Machine-learning estimates, not calculations

Task: estimate the ML-predicted r²SCAN result for interstitial As (As_i) diffusion in wurtzite BeO (-1 charge state).
Answer: migration barrier 1.25 eV

Q: What does estimated r²SCAN give for diffusion of the S_W-V_W complex in bcc W?
A: The migration barrier is 1.89 eV.

Q: What does ML-r²SCAN give for interstitial Pd (Pd_i) diffusion in β-Ga2O3 (+4 charge state)?
A: The migration barrier is 1.31 eV.

Q: What does surrogate r²SCAN give for interstitial As (As_i) diffusion in zircon-type HfSiO4 (neutral)?
A: The migration barrier is 0.55 eV.

Task: estimate the ML-predicted r²SCAN result for diffusion of the La_B-V_B complex in zinc-blende BAs (-1 charge state).
Answer: migration barrier 3.88 eV

Task: estimate the surrogate r²SCAN result for interstitial As (As_i) diffusion in tetragonal ZrO2 (+5 charge state).
Answer: migration barrier 2.57 eV

Task: estimate the surrogate r²SCAN result for Pt migration by the interstitial mechanism in GaP (F-43m) (zinc-blende, charge +2).
Answer: migration barrier 1 eV

Task: estimate the estimated r²SCAN result for interstitial S (S_i) diffusion in zinc-blende CdTe (+2 charge state).
Answer: migration barrier 0.67 eV